Estimates for ideal, clean interfaces

[ML-r2SCAN+rVV10] Nb5Ge3(211) [I4/mcm] on a CaCN2(01-12) [R-3m] substrate (remark: this method failed a lab check: work of separation): interfacial work of separation = 0.89 J m⁻²
[ML-r2SCAN+rVV10] CoGa(111) [Pm-3m] on a Ta2N(0001) [P-31m] substrate: interfacial work of separation = 5.26 J m⁻²
[ML-r2SCAN+rVV10] FePt(001) [P4/mmm] on an Ag2BaS2(0001) [P-3m1] substrate (remark: this method failed a lab check: work of separation): interfacial work of separation = 1.8 J m⁻²
[ML-r2SCAN+rVV10] TiC(100) [Fm-3m] on a Hf5Te4(110) [I4/m] substrate: interfacial work of separation = 1.32 J m⁻²